According to ML-r2SCAN, Ca3Cu7HfMg (Cmmm) has a reflectance at 633 nm of 65.7 %. According to ML-r2SCAN, Mg15Ru4ScSi2 (P21212) has a reflectance at 633 nm of 55.0 %.